Predictions of a model fitted to DFT for materials that may not exist (not first-principles results).

ML-r²SCAN and PBEsol+U run on LaBe3B8N7O10 in P-1, #2 finished: static k value = 6.8
ML-DFT-r2SCAN run on Na5P3O10 in C2/c, #15 finished: static k value = 5.93
ML-r²SCAN and r²SCAN+rVV10 run on Cs2AgTaS4 in Fddd, #70 finished: static k value = 6.29
ML-DFT-r2SCAN run on PbAl2(SeO3)4 in P1, #1 finished: static k value = 11.9
ML-DFT-r2SCAN run on Ge4Sn3O12 in P-1, #2 finished: static k value = 15.3
ML-r²SCAN and r²SCAN+rVV10 run on VCu9Bi2O12 in C2/c, #15 finished: static k value = 17.1
ML-r²SCAN and r²SCAN+rVV10 run on Ag2HgTiS4 in Pmn21, #31 finished: static k value = 13.5
ML-r²SCAN and r²SCAN+rVV10 run on CdGa2SiAs4 in Cm, #8 finished: static k value = 14.1
ML-r²SCAN+U and HSE06 run on Zr9VO20 in P1, #1 finished: static k value = 21.2
ML-r²SCAN and r²SCAN+rVV10 run on Y4AgBiS8 in R3m, #160 finished: static k value = 13.6
ML-r²SCAN and r²SCAN+rVV10 run on Na3GeSb3 in P-1 finished: static k value = 16.2
ML-DFT-r2SCAN run on KHgAlS3 in Cc finished: static k value = 11.6